C6H8MnO4 (C2/c) by ML-HSE06 hybrid DFT => predicted Eg 4.81 eV
interface between Ag(111) and Pt2Si(112) by ML-r2SCAN+rVV10 (remark: this method failed a lab check) => reversible work per unit area to separate the interface into two free surfaces 2.43 J/m2
glassy Ge0.25As0.33Te0.17S0.25 by ML-r2SCAN+rVV10 (remark: a learned potential made the glass) => elastic modulus 25.5 GPa
V2SiSe4 (Pnma), vanadium-on-silicon antisite by ML-r2SCAN+rVV10 with HSE06 band edges (remark: further charges may be stable) => charge-state transition level (1+/0) referenced to the VBM 0.18 eV